A fitted model's guesses for known or invented materials

With ML-r²SCAN, we obtain for amorphous SiO2/HfO2 with an oxide layer of 75% La and 25% Ti (remark: a learned potential made the glass; this method failed a lab check; the HfO2 is largely crystalline) a ΔVt of -0.496 V.
Calculations on an amorphous SiO2/HfO2 gate stack with 75% V–25% Ge oxide dipole layer with ML-r²SCAN (remark: a learned potential made the glass; this method failed a lab check; the HfO2 is largely crystalline) yield a ΔVt of -0.189 V.
Calculations on a stack with Bi oxide between amorphous SiO2 and amorphous HfO2 at a coverage of 3.6×10¹⁴ cations/cm² with ML-r²SCAN (remark: a learned potential made the glass; this method failed a lab check; the HfO2 is largely crystalline) yield a ΔVt of -0.719 V.
With ML-r²SCAN, we obtain for amorphous SiO2/HfO2 with an oxide layer of 50% La and 50% Th (remark: a learned potential made the glass; this method failed a lab check; the HfO2 is largely crystalline) a ΔVt of -0.515 V.
Calculations on an amorphous SiO2/HfO2 gate stack with 50% Te–50% V oxide dipole layer with ML-r²SCAN (remark: a learned potential made the glass; this method failed a lab check; the HfO2 is largely crystalline) yield a ΔVt of -0.665 V.
With ML-r²SCAN, we obtain for an amorphous SiO2/HfO2 gate stack with 75% Ra–25% Li oxide dipole layer (remark: a learned potential made the glass; this method failed a lab check; the HfO2 is largely crystalline) a ΔVt of -1.177 V.
Calculations on an amorphous SiO2/HfO2 gate stack with 75% Lu–25% B oxide dipole layer with ML-r²SCAN (remark: a learned potential made the glass; this method failed a lab check; the HfO2 is largely crystalline) yield a ΔVt of -0.204 V.
Calculations on amorphous SiO2/HfO2 with an oxide layer of 75% Yb and 25% Dy with ML-r²SCAN (remark: a learned potential made the glass; this method failed a lab check; the HfO2 is largely crystalline) yield a ΔVt of -0.300 V.
With ML-r²SCAN, we obtain for an amorphous SiO2/HfO2 gate stack with 75% B–25% Eu oxide dipole layer (remark: a learned potential made the glass; this method failed a lab check; the HfO2 is largely crystalline) a ΔVt of -0.270 V.
With ML-r²SCAN, we obtain for a stack with Ta oxide between amorphous SiO2 and amorphous HfO2 at a coverage of 3.6×10¹⁴ cations/cm² (remark: a learned potential made the glass; this method failed a lab check; the HfO2 is largely crystalline) a ΔVt of -0.220 V.
With ML-r²SCAN, we obtain for amorphous SiO2/HfO2 with an oxide layer of 75% Ti and 25% Eu (remark: a learned potential made the glass; this method failed a lab check; the HfO2 is largely crystalline) a ΔVt of -0.143 V.
Calculations on an amorphous SiO2/HfO2 gate stack with 75% Ta–25% Lu oxide dipole layer with ML-r²SCAN (remark: a learned potential made the glass; this method failed a lab check; the HfO2 is largely crystalline) yield a ΔVt of -0.084 V.
With ML-r²SCAN, we obtain for amorphous SiO2/HfO2 with an oxide layer of 50% Ac and 50% Na (remark: a learned potential made the glass; this method failed a lab check; the HfO2 is largely crystalline) a ΔVt of -1.179 V.
Calculations on an amorphous SiO2/HfO2 gate stack with 75% Dy–25% Li oxide dipole layer with ML-r²SCAN (remark: a learned potential made the glass; this method failed a lab check; the HfO2 is largely crystalline) yield a ΔVt of -0.568 V.
Calculations on an amorphous SiO2/HfO2 gate stack with 50% Ti–50% Tl oxide dipole layer with ML-r²SCAN (remark: a learned potential made the glass; this method failed a lab check; the HfO2 is largely crystalline) yield a ΔVt of -0.636 V.
With ML-r²SCAN, we obtain for an amorphous SiO2/HfO2 gate stack with 75% P–25% Mg oxide dipole layer (remark: a learned potential made the glass; this method failed a lab check; the HfO2 is largely crystalline) a ΔVt of -0.414 V.
With ML-r²SCAN, we obtain for the a-SiO2/a-HfO2 interface with Po–Nb oxide interlayer (cation ratio 50:50, total cation dose 3.6×10¹⁴ cm⁻²) (remark: a learned potential made the glass; this method failed a lab check; the HfO2 is largely crystalline) a ΔVt of -0.790 V.
With ML-r²SCAN, we obtain for the a-SiO2/a-HfO2 interface with Li–Zr oxide interlayer (cation ratio 50:50, total cation dose 10.9×10¹⁴ cm⁻²) (remark: a learned potential made the glass; this method failed a lab check; the HfO2 is largely crystalline) a ΔVt of -0.561 V.
With ML-r²SCAN, we obtain for amorphous SiO2/HfO2 with an oxide layer of 75% W and 25% Bi (remark: a learned potential made the glass; this method failed a lab check; the HfO2 is largely crystalline) a ΔVt of -0.396 V.
Calculations on an amorphous SiO2/HfO2 gate stack with 75% Y–25% Al oxide dipole layer with ML-r²SCAN (remark: a learned potential made the glass; this method failed a lab check; the HfO2 is largely crystalline) yield a ΔVt of -0.288 V.
With ML-r²SCAN, we obtain for an amorphous SiO2/HfO2 gate stack with 50% Eu–50% Tb oxide dipole layer (remark: a learned potential made the glass; this method failed a lab check; the HfO2 is largely crystalline) a ΔVt of -0.428 V.
With ML-r²SCAN, we obtain for a stack with Hg oxide between amorphous SiO2 and amorphous HfO2 at a coverage of 3.6×10¹⁴ cations/cm² (remark: a learned potential made the glass; this method failed a lab check; the HfO2 is largely crystalline) a ΔVt of -0.661 V.
Calculations on amorphous SiO2/HfO2 with an oxide layer of Ho, at 10.9×10¹⁴ cations/cm² with ML-r²SCAN (remark: a learned potential made the glass; this method failed a lab check; the HfO2 is largely crystalline) yield a ΔVt of -0.340 V.
With ML-r²SCAN, we obtain for an amorphous SiO2/HfO2 gate stack with 50% Mg–50% Pm oxide dipole layer (remark: a learned potential made the glass; this method failed a lab check; the HfO2 is largely crystalline) a ΔVt of -0.460 V.
With ML-r²SCAN, we obtain for an amorphous SiO2/HfO2 gate stack with 50% Al–50% Nd oxide dipole layer (remark: a learned potential made the glass; this method failed a lab check; the HfO2 is largely crystalline) a ΔVt of -0.307 V.
With ML-r²SCAN, we obtain for amorphous SiO2/HfO2 with an oxide layer of 50% Ba and 50% W, at 10.9×10¹⁴ cations/cm² (remark: a learned potential made the glass; this method failed a lab check; the HfO2 is largely crystalline) a ΔVt of -0.815 V.
With ML-r²SCAN, we obtain for an amorphous SiO2/HfO2 gate stack with 75% Sc–25% Zr oxide dipole layer (remark: a learned potential made the glass; this method failed a lab check; the HfO2 is largely crystalline) a ΔVt of -0.099 V.
With ML-r²SCAN, we obtain for an amorphous SiO2/HfO2 gate stack with 50% Ag–50% Y oxide dipole layer (remark: a learned potential made the glass; this method failed a lab check; the HfO2 is largely crystalline) a ΔVt of -0.855 V.
With ML-r²SCAN, we obtain for an amorphous SiO2/HfO2 gate stack with 50% B–50% Be oxide dipole layer (remark: a learned potential made the glass; this method failed a lab check; the HfO2 is largely crystalline) a ΔVt of 0.005 V.
Calculations on amorphous SiO2/HfO2 with an oxide layer of 50% La and 50% Eu with ML-r²SCAN (remark: a learned potential made the glass; this method failed a lab check; the HfO2 is largely crystalline) yield a ΔVt of -0.540 V.
Calculations on amorphous SiO2/HfO2 with an oxide layer of 50% Po and 50% Y with ML-r²SCAN (remark: a learned potential made the glass; this method failed a lab check; the HfO2 is largely crystalline) yield a ΔVt of -0.736 V.
With ML-r²SCAN, we obtain for the a-SiO2/a-HfO2 interface with Mo–Zr oxide interlayer (cation ratio 50:50, total cation dose 10.9×10¹⁴ cm⁻²) (remark: a learned potential made the glass; this method failed a lab check; the HfO2 is largely crystalline) a ΔVt of -0.177 V.